Neither calculated nor measured, every value below is a machine-learned model's estimate of what the named method would find. Some random noise has been added.

The surrogate r2SCAN number for the relaxed interfacial work of separation of the NiAl(110)/olivine-type BeAl2O4(100) junction incorporating S at a dose of 1.0e15 cm^-2 (remark: not checked against measurements) is 0.4 J/m2.
What does surrogate r2SCAN+rVV10 give for the relaxed separation work of Ir(001) in contact with Co2Si-type Ni2Si(210) across an interface containing 1.1e15 Mn atoms per square centimetre (remark: this method has passed no lab check, and failed one on pairs that react)? about 5.1 J/m².
The relaxed work of adhesion obtained with surrogate r2SCAN+rVV10 for the W(110)/B-ended ScB2(11-21) (aluminium diboride structure) boundary decorated with 6.0 atoms/nm² of S (remark: this method has passed no lab check, and failed one on pairs that react) is about 2.2 J/m2.
Density functional theory with surrogate r2SCAN puts the work of adhesion (energy per area to part the interface into relaxed surfaces, leaving the impurity where the energy is lower) for the V(110)/LiTaO3(10-10) (lithium niobate structure) boundary decorated with a sheet density of 4.3e14 C atoms per cm² (remark: not checked against measurements) at 1.7 J/m2.
